Estimates, from a fitted model

ML-estimated minimum direct gap [electron-volts]:
Y3BH12, 2.5
Sr2GeTe2S2 (space group P21/m, monoclinic), 1.6
Na1.4Li0.6ZrO3, 5.5
OsGe4P4, 1.6
AgBiBr4.71Cs2I1.29, 2.5
Ni0.96Cr0.04WO4 (space group P2/c, monoclinic), 2.9
NaSi2CN5, 5.7
AlRb3O3, 4.5